Predictions of a model fitted to DFT for materials that may not exist:

Compound & Space group & Method & Result \\
\hline
Ir3Ni13 & Pmmn & ML-r2SCAN, quasi-harmonic to first order & α$_V$/3 at 300 K (r2SCAN) 10.1 10⁻⁶/K \\
MgGeTeO$_6$ & P-31c & ML-r2SCAN, quasi-harmonic to first order & α$_V$/3 at 300 K (r2SCAN) 7.9 10⁻⁶/K \\
Ti$_2$HfO$_6$ & P2/c & ML-r2SCAN, quasi-harmonic to first order & α$_V$/3 at 300 K (r2SCAN) 7.0 10⁻⁶/K \\
Pt$_3$Zr$_5$ & Fmmm & ML-r²SCAN & α$_V$/3 at 300 K 8.7 10⁻⁶/K \\